Estimates for ideal, clean interfaces

| Formula | Theory | Remark | Work of separation [J/m²] |
|---|---|---|---|
| hexagonal YCo5 (0001)/rhombohedral NaNO3 (0001) interface | ML-estimated r2SCAN+rVV10 | this method failed a lab check: work of separation | 1.87 |
| tetragonal TiAl (101)/hexagonal Ti (10-10) interface | ML-estimated r2SCAN+rVV10 | - | 3.9 |
| P-3m1 MgI2(01-11) on R-3 CaSnO3(01-12) | ML-estimated r2SCAN+rVV10 | - | 0.81 |
| trigonal CaI2 (0001)/cubic CuCl (110) interface | ML-estimated r2SCAN+rVV10 | - | 0.2 |